At the ML-r2SCAN level, the (30-1) Li2Ga4PVN8 surface [P21, no. 4] shows a surface energy of 1.6 J/m².
At the ML-r2SCAN level, the (111) KC2VO4N4H6 surface [Fdd2, no. 43] shows a surface energy of 0.2 J/m².
According to ML-r²SCAN+U, the (103) Ca3EuCl4F4 surface [P4mm, no. 99] has a surface energy of 0.5 J/m².
At the ML-r²SCAN+rVV10 level, the (-122) surface of SbTe2 [P-1] shows a surface energy of 0.3 J/m².
At the ML-r²SCAN+rVV10 level, the (12-31) SC2 surface [P63/m, no. 176] shows a surface energy of 0.2 J/m².
At the ML-r²SCAN+rVV10 level, the (10-11) ZnIn2Te surface [R-3m, no. 166] shows a surface energy of 0.5 J/m².
At the ML-r2SCAN level, the (001) SrAg2Ga2 surface [P21212, no. 18] shows a surface energy of 0.8 J/m².
According to ML-r2SCAN, the (115) surface of Y2NiCu [Amm2] has a surface energy of 1.1 J/m².